Surrogate-model predictions

1. P-6m2 MoP(0001) on I4_1/amd BaCu2O2(001): surrogate r2SCAN+rVV10 (remark: this method failed a lab check: work of separation) work of separation 2.2 J/m^2